A dilute Pt solute in cubic Rh (Fm-3m) was studied in ML-r²SCAN, where its ΔH_sol (elemental solute reference) equals -0.08 eV.